# Output of a DFT surrogate for possibly hypothetical materials

When tetragonal Al4SnSb2Te (space group I-42m, No. 121) is calculated with ML-HSE06 with spin-orbit coupling where it matters, averaged at 300 K, over all directions, the mean hole mass in HSE06 is 0.39 mₑ.

When monoclinic BaAu2SnS2Se2 (space group C2, No. 5) is calculated with ML-r2SCAN+rVV10, the hole mass is 0.51 m_e.

We ran ML-HSE06 with spin-orbit coupling where it matters, averaged at 300 K, over all directions on tetragonal BaAu3GaS4 (space group P4/nmm, No. 129) and found that its mean hole mass in HSE06 is 0.60 mₑ.

We ran ML-r2SCAN+rVV10 on monoclinic RbLiAgSb (space group P2_1/m, No. 11) and found that its hole mass is 0.77 m_e.

When orthorhombic C10H10AgF6Cs4PS (space group P2_12_12, No. 18) is calculated with ML-r2SCAN+rVV10, the hole mass is 8.9 m_e.

When triclinic InICl2 (space group P-1, No. 2) is calculated with ML-r2SCAN+rVV10, the hole mass is 2.19 m_e.

We ran ML-r²SCAN on Y2GeB2O8 (space group Pbcn) and found that its hole mass is 7.2 m_e.

When CsKHgO2 (space group I4mm) is calculated with ML-r²SCAN, the hole mass is 3.4 m_e.

We ran ML-r²SCAN on monoclinic MgCuP2O7 (space group P2_1/c, No. 14) and found that its hole mass is 13.9 m_e.

We ran ML-r2SCAN+rVV10 on monoclinic C6H16I2As2Pd (space group C2/c, No. 15) and found that its hole mass is 5.2 m_e.

When K2Sn3P3Se9S2 (space group P21/c) is calculated with ML-HSE06 with spin-orbit coupling where it matters, averaged at 300 K, over all directions, the mean hole mass in HSE06 is 1.41 mₑ.

When monoclinic Rb5NaBr6 (space group C2/m, No. 12) is calculated with ML-r2SCAN+rVV10, the hole mass is 4.5 m_e.